Predictions of a model fitted to DFT for real and hypothetical materials (not first-principles results).

Calculations on W₁₈.₆Sr₁₂.₉O₆₈.₆ glass with ML-r2SCAN+rVV10 (remark: a learned potential made the glass) yield a mass density of 5.63 g/cm^3. Calculations on glassy CoTiZrB (atomic ratio Co:Ti:Zr:B = 67:8:7:18) with ML-r2SCAN meta-GGA (remark: a learned potential made the glass) yield a mass density of 7.82 g/cm^3. Calculations on GeSbTe glass (atomic ratio Ge:Sb:Te = 10:61:29) with ML-r2SCAN+rVV10 (remark: a learned potential made the glass) yield a mass density of 6.00 g/cm^3. With ML-r2SCAN+rVV10, we obtain for In₁₂.₄Si₉.₂Sn₇.₄Ge₆.₄O₆₄.₆ glass (remark: a learned potential made the glass) a mass density of 5.15 g/cm^3. With ML-r2SCAN meta-GGA, we obtain for amorphous Fe62B26Y12 (remark: a learned potential made the glass) a mass density of 6.47 g/cm^3. Calculations on ScGeSiS glass (atomic ratio Sc:Ge:Si:S = 14:37:16:33) with ML-r2SCAN+rVV10 (remark: a learned potential made the glass) yield a mass density of 3.52 g/cm^3. With ML-r2SCAN+rVV10, we obtain for Ti₂₄.₂Mg₁₃.₆O₆₂.₁ glass (remark: a learned potential made the glass) a mass density of 3.70 g/cm^3. With ML-r2SCAN+rVV10, we obtain for Si₃₃.₇Zr₄.₂O₃₄.₈N₂₇.₃ glass (remark: a learned potential made the glass) a mass density of 3.00 g/cm^3.